Na4 Pt3 Sc1 Te4 (#187) / ML-r²SCAN+rVV10 / elastic shear modulus 19.4 GPa